Sr₃SnO (110) with a copper dialuminide (101) overlayer by ML-r²SCAN+rVV10 (remark: this method failed a lab check) -> work of separation W_sep 1.16 J/m2
Pnma Ni2Si(100) on P4/nmm LaCuOS(101) by ML-r²SCAN+rVV10 (remark: this method failed a lab check) -> work of separation W_sep 1.95 J/m2
P-6m2 MoP(0001) on Fm-3m SrO(100), fit 2 by ML-r²SCAN+rVV10 (remark: this method failed a lab check) -> work of separation W_sep 1.18 J/m2
hexagonal boron nitride (0001) with a strontium titanate (100) overlayer by ML-r²SCAN+rVV10 (remark: this method failed a lab check) -> work of separation W_sep 0.46 J/m2